Compound; Symmetry; Functional; ε_2^inter(0.75 eV)
Sn₄SbSe₃; I4/mmm, No. 139; ML-r2SCAN+rVV10; 22.5
Ba2SrAu2; Immm; ML-r2SCAN; 33.2
Al₅AgY₂; Cmcm, No. 63; ML-r2SCAN; 53
Al₃PdY₄; P4mm, No. 99; ML-r2SCAN+rVV10; 33.3
Ge₂VAl; Fm-3m, No. 225; ML-r2SCAN; 34.1
Ti4MnPt; P4/mmm; ML-r2SCAN; 48.4
Mg4AgRh5; P4/mmm; ML-r2SCAN; 35.1
scandium phosphide (ScP); Pm-3m, No. 221; ML-r2SCAN; 17.2
Ni₁₀In₂NbTi; P4/mmm, No. 123; ML-r2SCAN; 47.2
GaSrBaGe; I4₁/amd, No. 141; ML-r2SCAN; 9.3
AlFePd2PtRh2; P4mm; ML-r2SCAN; 58
Ga₃Cu₆La₂; P-62m, No. 189; ML-r2SCAN; 65
Au₂Cu₃W; Pmmn, No. 59; ML-r2SCAN; 41.9
Zn₂SnSbPd₁₂; Pmmn, No. 59; ML-r2SCAN; 49.2
Au₄Ru₂HgYb₂Se₁₀; Fd-3m, No. 227; ML-r2SCAN+rVV10; 11.9
Zn₈Y₃Sr; P3m1, No. 156; ML-r2SCAN; 64
RuNi₄CoLa₆; P4/mmm, No. 123; ML-r2SCAN; 37.4
V₉Mg₄Sr₃O₄; P2₁/c, No. 14; ML-r2SCAN; 22.1
In₃Rh₄CuCa₂; P-4m2, No. 115; ML-r2SCAN; 51.0
Au₅Pd₂; C2/m, No. 12; ML-r2SCAN; 20.3
Zn₂CoMg; Immm, No. 71; ML-r2SCAN; 32.3
Ga₂FeAg₂; C2/m, No. 12; ML-r2SCAN; 51.0
SnRh₄Si₃; Pm, No. 6; ML-r2SCAN; 9.9
RuAu₄Sn₂Ge; R-3m, No. 166; ML-r2SCAN; 55